Estimated by a model fitted to DFT

Crystal	Method	Remark	Work of separation [J/m²]
bcc Nb(110) deposited on cubic MgAu(111)	estimated r2SCAN+rVV10	-	2.92
Pm-3m TiRe(100) on I4/mcm Ba3SiO5(001)	estimated r2SCAN+rVV10	this method failed a lab check: work of separation	1.62